Estimated by a model fitted to DFT

Crystal, Functional, Interfacial work of separation [J/m²]
I4/m Ti5Te4(110) on P4/mmm FePt(001), estimated r2SCAN+rVV10, 2.2
cubic InAs(110) grown on tetragonal CdSnAs2(101), estimated r2SCAN+rVV10, 0.7